Machine-learning estimates, not calculations

Co migration by the interstitial mechanism in TiO2 (I41/amd) (anatase, charge 0) was studied in surrogate r2SCAN, where its migration enthalpy equals 0.67 eV.

S in interstitial configuration, q = +2 in Sc2O3 (Ia-3) (bixbyite) was studied in ML-predicted HSE06, where its energy barrier for diffusion (excluding formation) equals 1.67 eV.

Within estimated HSE06, Hf_int carrying total charge +3 in ZnTe (zinc-blende) is found to have a migration barrier of 1.64 eV.

Te on the O site paired with a O vacancy in the 0 charge state in HfO2 (P21/c) (monoclinic) was studied in ML-estimated r2SCAN, where its migration barrier equals 3.6 eV.

W on the Si site paired with a Si vacancy in charge state +1 in SiC (P63mc) (4H) was studied in surrogate r2SCAN, where its activation energy for migration equals 5.03 eV.

Within ML-HSE06, Zn on the Zr site paired with a Zr vacancy [-6] in monoclinic ZrO2 is found to have a migration enthalpy of 2.16 eV.

Pt-site O with an adjacent Pt vacancy in fcc Pt was studied in ML-estimated r2SCAN, where its hopping barrier for long-range diffusion equals 0.92 eV.

The H interstitial [+1] in LaAlO3 (rhombohedral) was studied in estimated HSE06, where its hopping barrier for long-range diffusion equals 0.48 eV.

Ga on interstitial sites carrying total charge +3 in YF3 (Pnma) (orthorhombic) was studied in ML-HSE06, where its migration enthalpy equals 1.63 eV.

Within ML-predicted r2SCAN, K migration by the interstitial mechanism in BN (F-43m) (zinc-blende, charge +1) is found to have a migration energy of 1.76 eV.

Ge_Zn with a neighbouring V_Zn [-2] in ZnSe (zinc-blende) was studied in ML-predicted r2SCAN, where its rate-limiting migration barrier equals 1.62 eV.

Vacancy-assisted S on C sites (with V_C) carrying total charge +1 in diamond was studied in surrogate r2SCAN, where its activation energy for migration equals 7.69 eV.

Within surrogate r2SCAN, interstitial Bi atoms carrying total charge +3 in Ge (diamond-cubic) is found to have an energy barrier for diffusion (excluding formation) of 1.37 eV.

Within ML-predicted HSE06, migration of interstitial nitrogen in CdTe (F-43m) (zinc-blende, charge -1) is found to have a diffusion barrier of 1.02 eV.

Pd in interstitial configuration in charge state 0 in GaAs (F-43m) (zinc-blende) was studied in ML-r2SCAN, where its migration barrier equals 0.29 eV.

Within surrogate HSE06, Ta_int in charge state +2 in Si (Fd-3m) (diamond-cubic) is found to have an energy barrier for diffusion (excluding formation) of 2.29 eV.

Ta(Al) diffusing via V(Al) in charge state -2 in AlN (P63mc) (wurtzite) was studied in estimated r2SCAN, where its migration barrier equals 2.73 eV.

Diffusing Sn interstitials [+4] in rhombohedral LiTaO3 was studied in ML-HSE06, where its hopping barrier for long-range diffusion equals 2.98 eV.